## RbLiTiF6 (space group No. 14)
ML-DFT-r2SCAN results
crystal density: 3.28 g/cm^3

## Hf2Th2BiAu9 (space group No. 131)
ML-DFT-r2SCAN results
crystal density: 15.8 g/cm^3

## LaBi3O6 (space group Cm)
ML-DFT-r2SCAN results
crystal density: 8.26 g/cm^3

## Hf15Ti3H3N19 (space group No. 164)
ML-DFT-PBEsol results
crystal density: 11.8 g/cm^3